a-ZrBiPOx (Zr:Bi:P = 40:39:21) was studied in ML-r²SCAN+rVV10 (remark: a learned potential made the glass), where its Young's modulus equals 68 GPa.

a-ZnGaWOx (Zn:Ga:W = 74:16:10) was studied in ML-r²SCAN+rVV10 (remark: a learned potential made the glass), where its Young's modulus equals 85 GPa.

a-Si0.403N0.597:H (23 at.% H, ρ = 2.188 g/cm³) was studied in ML-r²SCAN+rVV10 (remark: a learned potential made the glass), where its Young's modulus equals 112 GPa.

Within ML-r²SCAN+rVV10, amorphous Lu46Hf28Al26 oxide (remark: a learned potential made the glass) is found to have a Young's modulus of 133 GPa.

a-Ge–As–Te–S (26 at.% Ge, 41 at.% As, 27 at.% Te and 6 at.% S) was studied in ML-r²SCAN+rVV10 (remark: a learned potential made the glass), where its Young's modulus equals 28.2 GPa.

Within ML-r²SCAN+rVV10, amorphous W61Al39 oxide (remark: a learned potential made the glass) is found to have a Young's modulus of 48.1 GPa.

a-InPYOx (In:P:Y = 75:21:4) was studied in ML-r²SCAN+rVV10 (remark: a learned potential made the glass), where its Young's modulus equals 92 GPa.

Within ML-r²SCAN+rVV10, a-In–Se–S (18 at.% In, 55 at.% Se and 27 at.% S) (remark: a learned potential made the glass) is found to have a Young's modulus of 19.8 GPa.

Within ML-r²SCAN+rVV10, a-Si-La-B-O-N (cation ratio Si:La:B = 71:20:9, N/(N+O) = 0.45) (remark: a learned potential made the glass) is found to have a Young's modulus of 111 GPa.

Within ML-r²SCAN+rVV10, a-Ba–P–H (44 at.% Ba, 36 at.% P and 20 at.% H, ρ = 2.447 g/cm³) (remark: a learned potential made the glass) is found to have a Young's modulus of 46.4 GPa.

amorphous Si56La34Sr10 oxynitride with 12% N was studied in ML-r²SCAN+rVV10 (remark: a learned potential made the glass), where its Young's modulus equals 80 GPa.

Within ML-r²SCAN+rVV10, amorphous Au54Al31Si15 oxide (remark: a learned potential made the glass) is found to have a Young's modulus of 70 GPa.

a-SiCN (atomic ratio Si:C:N = 36:33:31, ρ = 2.738 g/cm³) was studied in ML-r²SCAN+rVV10 (remark: a learned potential made the glass), where its Young's modulus equals 236 GPa.

Within ML-r²SCAN+rVV10, amorphous Ag63Ba27W10 oxide (remark: a learned potential made the glass) is found to have a Young's modulus of 46.5 GPa.

amorphous Al56Cu44 oxide was studied in ML-r²SCAN+rVV10 (remark: a learned potential made the glass), where its Young's modulus equals 119 GPa.

amorphous Mo64B36 was studied in ML-DFT-r2SCAN (remark: a learned potential made the glass; the modulus is about 15% above a fully relaxed glass's), where its Young's modulus equals 259 GPa.

amorphous Ag34Te42Se24 was studied in ML-r²SCAN+rVV10 (remark: a learned potential made the glass), where its Young's modulus equals 32.1 GPa.

amorphous In8Te92 was studied in ML-r²SCAN+rVV10 (remark: a learned potential made the glass), where its Young's modulus equals 20.0 GPa.

Co–Ge–P amorphous alloy (64 at.% Co, 15 at.% Ge and 21 at.% P) was studied in ML-DFT-r2SCAN (remark: a learned potential made the glass; the modulus is about 15% above a fully relaxed glass's), where its Young's modulus equals 154 GPa.

amorphous In53Sn43Ga4 oxide was studied in ML-r²SCAN+rVV10 (remark: a learned potential made the glass), where its Young's modulus equals 117 GPa.

amorphous P67Ir33 oxynitride with 20% N was studied in ML-r²SCAN+rVV10 (remark: a learned potential made the glass), where its Young's modulus equals 82 GPa.

Within ML-r²SCAN+rVV10, amorphous Sn55In23Si16Ga6 oxide (remark: a learned potential made the glass) is found to have a Young's modulus of 111 GPa.

Within ML-r²SCAN+rVV10, amorphous zinc germanium oxide (Ge/(Zn+Ge) = 0.24) (remark: a learned potential made the glass) is found to have a Young's modulus of 84 GPa.

Fe–Zr–Co amorphous alloy (53 at.% Fe, 24 at.% Zr and 23 at.% Co) was studied in ML-DFT-r2SCAN (remark: a learned potential made the glass; the modulus is about 15% above a fully relaxed glass's), where its Young's modulus equals 121 GPa.

a-LaTaNbOx (La:Ta:Nb = 41:32:27) was studied in ML-r²SCAN+rVV10 (remark: a learned potential made the glass), where its Young's modulus equals 80 GPa.

a-YTiOx (Y:Ti = 62:38) was studied in ML-r²SCAN+rVV10 (remark: a learned potential made the glass), where its Young's modulus equals 118 GPa.

amorphous Fe82Zr11C7 was studied in ML-DFT-r2SCAN (remark: a learned potential made the glass; the modulus is about 15% above a fully relaxed glass's), where its Young's modulus equals 134 GPa.

a-Ba–Ge–Si–Se (26 at.% Ba, 27 at.% Ge, 26 at.% Si and 21 at.% Se) was studied in ML-r²SCAN+rVV10 (remark: a learned potential made the glass), where its Young's modulus equals 39.3 GPa.

amorphous lanthanum silicon zirconium oxide (Si/(La+Si+Zr) = 0.15, Zr/(La+Si+Zr) = 0.04) was studied in ML-r²SCAN+rVV10 (remark: a learned potential made the glass), where its Young's modulus equals 80 GPa.

Within ML-r²SCAN+rVV10, amorphous Sb26Se59Hf15 (remark: a learned potential made the glass) is found to have a Young's modulus of 26.8 GPa.

Within ML-r²SCAN+rVV10, amorphous Ag34Al27Te25Ga14 oxide (remark: a learned potential made the glass) is found to have a Young's modulus of 65 GPa.

Within ML-r²SCAN+rVV10, amorphous Ge38As17Se45 (remark: a learned potential made the glass) is found to have a Young's modulus of 27.7 GPa.